Surrogate-model predictions

{"formula": "ZnSe", "case": "Sb_i in charge state +1, zinc-blende", "xc": "surrogate r2SCAN", "rate-limiting migration barrier [eV]": 0.61}
{"formula": "InGaZnO4", "sg": "P2/m", "case": "Ag-on-In substitution and substitutional Li on the Zn site side by side, an ordered alloy", "xc": "ML-estimated HSE06", "energy lowering upon pairing, Ag_In(-1) + Li_Zn(-1) → Ag_In–Li_Zn(-2) [eV]": -0.17}
{"formula": "zinc-blende CdTe", "case": "Cd in place of one Te atom next to Sn substituting for Cd", "xc": "estimated HSE06", "remark": "shallow levels aren't counted", "position of the +2/0 level above the VBM [eV]": 0.99}
{"formula": "cuprite Cu2O", "case": "diffusing Be interstitials with charge +2", "xc": "surrogate r2SCAN", "migration barrier [eV]": 0.59}
{"formula": "wurtzite AlN", "sg": "P63mc", "case": "Mo_Al substitutional defect next to Sr substituting for Al", "xc": "ML-predicted HSE06", "remark": "shallow levels aren't counted", "location of ε(0/-1) above the valence band edge [eV]": 3.88}
{"formula": "β-Ga2O3", "case": "Ge on Ga's site next to interstitial C", "xc": "ML-HSE06", "binding energy for E_F pinned at mid-gap [eV]": -0.68}
{"formula": "corundum (Al2O3)", "case": "Be_Al substitutional defect and Sn at a site normally held by Al side by side", "xc": "ML-estimated HSE06", "binding energy (positive if they attract) (Fermi level at mid-gap) [eV]": 0.77}
{"formula": "SrTiO3", "case": "+2 state of Zr_int, tetragonal", "xc": "estimated r2SCAN", "migration energy [eV]": 2.01}